Formula, Functional, Remark, Ec − EF at the interface [eV]
TiC on GaSb(110), ML-r²SCAN with HSE06 band edges, this method failed a lab check, 0.23
"YAu on top of Si(001), with segregated Sc", ML-r²SCAN with HSE06 band edges, this method failed a lab check, 0.16
Ti₃Rh₅ on top of SiGe(110), ML-r²SCAN with HSE06 band edges, this method failed a lab check, 0.72
ZrB₂ on top of β-Ga₂O₃(100), ML-r²SCAN with HSE06 band edges, this method failed a lab check, 0.24
V₂C on top of In₂AsP(001), ML-r²SCAN with HSE06 band edges, this method failed a lab check, -0.05
LaIr₂ on top of GaSb(110), ML-r²SCAN with HSE06 band edges, this method failed a lab check, 0.31
"YZn on top of Si(111), with segregated Li", ML-r²SCAN with HSE06 band edges, this method failed a lab check, 0.30
Ni₃Si on top of H-terminated diamond(001), ML-r²SCAN with HSE06 band edges, this method failed a lab check, 4.91
ZrOs₂ on top of CdTe(110), ML-r²SCAN with HSE06 band edges, this method failed a lab check, -0.08
Y₃Au₂ on top of ZnO(000-1), ML-r²SCAN with HSE06 band edges, this method failed a lab check, -0.08
Gd on AlGaN2(000-1), ML-r²SCAN with HSE06 band edges, this method failed a lab check; 4f levels left out, 1.56
Hf₂Cu on top of 4H-SiC(000-1), ML-r²SCAN with HSE06 band edges, this method failed a lab check, 1.00
"IrO2 on Si(001), with segregated Mo", ML-r²SCAN with HSE06 band edges, this method failed a lab check, 0.57
"Yb3Ge5 on Si(111), with segregated Hf", ML-r²SCAN with HSE06 band edges, this method failed a lab check, 0.22
LaIr₅ on top of InGaAs₂(001), ML-r²SCAN with HSE06 band edges, this method failed a lab check, -0.22
YIr₂ on top of CdZnTe₂(110), ML-r²SCAN with HSE06 band edges, this method failed a lab check, 0.34